At room temperature the ML-estimated formation enthalpy per atom of Y₃Fe is approximately -0.11 eV/atom.
For comparison, KMnC4O8 has an ML-estimated fundamental gap of 3.82 electron-volts.